These calculated values have been blurred a little, so none is exact.

[approximate DFT (r2SCAN)] The change in band lineup (In0.25Ga0.75As minus GaAs) for H as an interstitial at the interface of In0.25Ga0.75As on GaAs(001) (1.56×10¹⁴ per cm²) is -0.03 eV.
Approximate DFT (r2SCAN) change in band lineup (AlN minus GaN) for Al- or Ga-site In at the AlN-on-GaN(0001) interface (0.71×10¹⁴ cm⁻²): -0.06 eV.
In the case of Bi in place of As at the interface of AlAs on GaAs(001) (1.56×10¹⁴ per cm²), the change in band lineup (AlAs minus GaAs) from approximate hybrid DFT (HSE06) is about 0.02 eV.
The change in band lineup (In0.5Al0.5As minus In0.5Ga0.5As) that approximate DFT (r2SCAN) assigns to B replacing Al, Ga or In at the interface of In0.5Al0.5As grown on (001) In0.5Ga0.5As (0.72×10¹⁴ cm⁻²) is about -0.01 eV.
For Bi in place of As at the interface of In0.5Al0.5As on In0.5Ga0.5As(001) (0.72×10¹⁴ per cm²), the change in band lineup (In0.5Al0.5As minus In0.5Ga0.5As) at the approximate DFT (r2SCAN) level of theory is 0.00 eV.
With the approximate DFT (r2SCAN) functional, the change in the band offsets of GaP relative to Si for interstitial O at the GaP/Si(001) interface (0.84×10¹⁴ cm⁻²) works out to 0.00 eV.
For interstitial O at the GaP/Si(001) interface (0.84×10¹⁴ cm⁻²), we find the approximate DFT (r2SCAN) change in the band offsets of GaP relative to Si to be about 0.0 eV.
With the approximate DFT (r2SCAN) functional, the change in the band-edge discontinuities (germanium minus Si0.25Ge0.75) for substitutional Pb on Ge or Si sites at the Ge/Si0.25Ge0.75(001) interface (1.59×10¹⁴ cm⁻²) (remark: the alloy is an ordered stand-in) works out to -0.01 eV.
At the approximate hybrid DFT (HSE06) level, the change in band lineup (In0.5Al0.5P minus In0.5Ga0.5P) for nitrogen substituted for phosphorus at the interface of In0.5Al0.5P grown on In0.5Ga0.5P(001) (1.55×10¹⁴ cm⁻²) is -0.01 eV.
Turning to nitrogen substituted for arsenic at the interface of AlAs grown on GaAs(001) (1.56×10¹⁴ cm⁻²), the approximate DFT (r2SCAN) change in band lineup (AlAs minus GaAs) amounts to 0.02 eV.
At the approximate DFT (r2SCAN) level, the change in the band offsets of Si0.5Ge0.5 relative to Si for a substitutional Pb impurity (Ge or Si site) at the Si0.5Ge0.5-on-Si(111) interface (1.95×10¹⁴ cm⁻²) (remark: the alloy is an ordered stand-in) is about 0.0 eV.
For the change in band lineup (In0.5Al0.5As minus In0.5Ga0.5As) for B in place of Al, Ga or In at the interface of In0.5Al0.5As on In0.5Ga0.5As(001) (1.44×10¹⁴ per cm²), the approximate DFT (r2SCAN) value is -0.03 eV.
The change in band lineup (AlAs minus GaAs) obtained with approximate DFT (r2SCAN) for Al- or Ga-site Sc at the AlAs-on-GaAs(001) interface (1.56×10¹⁴ cm⁻²) is 0.1 eV.
In approximate hybrid DFT (HSE06), the change in band lineup (In0.5Al0.5As minus In0.5Ga0.5As) associated with phosphorus substituted for arsenic at the interface of In0.5Al0.5As grown on In0.5Ga0.5As(001) (1.44×10¹⁴ cm⁻²) is about 0.0 eV.
For reference, the approximate hybrid DFT (HSE06) change in the band offsets of GaP relative to Si for GaP on Si(001) with C incorporated on Si sites at the interface (1.69×10¹⁴ cm⁻²) is 0.0 eV.
For reference, the approximate DFT (r2SCAN) change in band lineup (In0.25Ga0.75N minus GaN) for Ga- or In-site B at the In0.25Ga0.75N-on-GaN(0001) interface (2.85×10¹⁴ cm⁻²) is about -0.13 eV.
